ML-DFT-r2SCAN gives a (112) slab of Ti4Ru5Sn [#123] an E_surf of 2.54 J/m^2.
ML-DFT-r2SCAN gives a (001) slab of Ru2MoP [#123] an E_surf of 1.93 J/m^2.
ML-DFT-r2SCAN gives the (111) surface of Sr2PtInO6 [Fm-3m] an E_surf of 1.39 J/m^2.
ML-r²SCAN+rVV10 gives a (10-10) slab of ScAgSn [#186] an E_surf of 1.58 J/m^2.
ML-DFT-r2SCAN predicts that a (311) slab of antifluorite Ca2Ge has an E_surf of 0.73 J/m^2.
ML-r²SCAN+rVV10 predicts that a (110) slab of FeScSe3 [#72] has an E_surf of 0.41 J/m^2.
ML-r²SCAN+rVV10 gives a (0001) slab of Nb3W3GaSn [#146] an E_surf of 2.73 J/m^2.
ML-r²SCAN+rVV10 predicts that the (112) surface of FeCuZnKSe4 [I-4] has an E_surf of 0.47 J/m^2.